According to ML-r²SCAN, amorphous Te0.33Se0.3B0.29P0.08 (remark: a learned potential made the glass) has a static dielectric constant of 12.1.
According to ML-r2SCAN+rVV10, Pd2SiO6 (C2/m) has a mh of 2.92 mₑ.